Formula	Space group	System	Theory	Remark	Result
BaLaAgTeSe2	Cmcm	-	ML-r2SCAN+rVV10	-	hole effective mass m$_{h}$* 0.70 mₑ
Al$_{0.25}$Ga$_{0.75}$As$_{0.125}$P$_{0.875}$/Al$_{0.1875}$Ga$_{0.8125}$As$_{0.1875}$P$_{0.8125}$ interface on a (001) Al$_{0.25}$Ga$_{0.75}$P substrate	-	-	ML-HSE06 + spin-orbit coupling	this method failed a lab check	valence band offset ΔE$_{v}$ (positive if lower in Al$_{0.1875}$Ga$_{0.8125}$As$_{0.1875}$P$_{0.8125}$) -0.09 eV
Zr$_{28}$Sc$_{2}$Mn$_{3}$Cu$_{4}$	No. 14	-	ML-DFT (r2SCAN)	-	bulk modulus K 91 GPa
Au(001) in contact with MgTiO$_{3}$(10−14) (ilmenite type)	-	-	ML-r2SCAN+rVV10	this method failed a lab check	work of interfacial separation per unit area 0.72 J m⁻²
Sr$_{7}$MgCuSn$_{10}$	No. 121	(102) facet	an ML model of the study of adsorption in HSE06+D4 (starting from r2SCAN's structures)	-	HSE06+D4 adsorption energy of hydrogen -0.48 eV
TaPd5	Cmmm	(010) surface	ML-DFT (r2SCAN)	-	E$_{vac}$ − E$_{F}$ 4.58 eV
Bi$_{7}$Ta$_{3}$O$_{18}$	No. 1	iron incorporated on the bismuth sublattice, in the growth that favours it most	ML-r2SCAN with HSE06 band edges	further charges may be stable	defect formation energy E^f for a mid-gap Fermi level 1.29 eV
amorphous C:H (65 at.% C and 35 at.% H, mass density 1.337 g cm⁻³)	-	-	ML-r2SCAN+rVV10	a learned potential made the glass	formation energy 0.17 eV per atom
amorphous GeSiSbSeS (atomic ratio Ge:Si:Sb:Se:S = 24:15:8:9:44)	-	-	ML-r2SCAN+D3	a learned potential made the glass	predicted band gap (tail states excluded) 1.81 eV
BaSi$_{7}$P$_{10}$	No. 1	oxygen incorporated on the phosphorus sublattice	ML-r2SCAN with HSE06 band edges	further charges may be stable	transition level ε(+1/0) measured from the VBM 1.31 eV
amorphous SiO$_{2}$/HfO$_{2}$ with a mixed-oxide dipole layer (50% Y, 50% Zr)	-	-	ML-DFT (r2SCAN)	a learned potential made the glass; this method failed a lab check; the HfO2 is largely crystalline	ΔV$_{T}$ -0.230 V
LaLuO$_{3}$/Ba$_{x}$Sr$_{1-x}$HfO$_{3}$ (x = 0.5) interface on a (001) PbSnO$_{3}$ substrate	-	-	an ML model of a dielectric-dependent hybrid + spin-orbit coupling	this method failed a lab check	conduction band offset ΔE$_{c}$ (positive if lower in LaLuO$_{3}$) -1.45 eV